# Neural-network predictions (not simulated directly)

ML-r²SCAN gives CoCr4ZnGa2 in P4/mmm an E_form (SOC) of -0.1 eV atom⁻¹.
ML-r²SCAN predicts that Ca3ScAlN4 in C2/m has an estimated minimum direct energy gap of 2.1 eV.